# Surrogate-model predictions for real and hypothetical materials

Fm-3m HfB12(110) on Fm-3m LuN(100)
functional: ML-r2SCAN+rVV10
shortest interatomic distance across the interface: 1.54 Å

cubic La2O3 (110)/zircon-type HfSiO4 (100) interface
functional: ML-r2SCAN+rVV10
shortest interatomic distance across the interface: 1.99 Å

Pm-3m HfIr3(100) on R-3m Ba3Nb2O8(01-12)
functional: ML-r2SCAN+rVV10
shortest interatomic distance across the interface: 2.05 Å

monoclinic CuAl (10-1)/tetragonal LaOBr (001) interface
functional: ML-r2SCAN+rVV10
shortest interatomic distance across the interface: 2.71 Å

cubic Pd3Sn (110)/orthorhombic Rh2S3 (100) interface, fit 2
functional: ML-r2SCAN+rVV10
shortest interatomic distance across the interface: 2.33 Å

tetragonal Nb5Te4 (100)/rock-salt TbN (100) interface
functional: ML-r2SCAN+rVV10
shortest interatomic distance across the interface: 2.50 Å

fcc Pd (111)/rhombohedral Sb2Te2Se (0001) interface
functional: ML-r2SCAN+rVV10
shortest interatomic distance across the interface: 2.56 Å

tetragonal Bi2O2Te (112)/hexagonal BeO (11-20) interface
functional: ML-r2SCAN+rVV10
shortest interatomic distance across the interface: 1.79 Å

fcc Pt (100)/cubic Tl2PtCl6 (100) interface
functional: ML-r2SCAN+rVV10
shortest interatomic distance across the interface: 2.40 Å

PbFCl-type NdOCl (001)/orthorhombic FeSe2 (101) interface
functional: ML-r2SCAN+rVV10
shortest interatomic distance across the interface: 2.97 Å

bcc Cr (110)/rhombohedral LaSb5O12 (10-14) interface
functional: ML-r2SCAN+rVV10
shortest interatomic distance across the interface: 1.91 Å

CsCl-type PrCd (100)/orthorhombic Co2Si (001) interface
functional: ML-r2SCAN+rVV10
shortest interatomic distance across the interface: 2.62 Å

orthorhombic RuGa2 (010)/cubic CoAl2O4 (100) interface
functional: ML-r2SCAN+rVV10
shortest interatomic distance across the interface: 1.91 Å

Fm-3m LaS(100) on Fddd TiGe2(111)
functional: ML-r2SCAN+rVV10
shortest interatomic distance across the interface: 2.93 Å

hexagonal NiSb (10-11)/rhombohedral MoS2 (0001) interface
functional: ML-r2SCAN+rVV10
shortest interatomic distance across the interface: 2.14 Å

trigonal Er2O2Se (0001)/palmierite-type Ba3P2O8 (0001) interface
functional: ML-r2SCAN+rVV10
shortest interatomic distance across the interface: 2.50 Å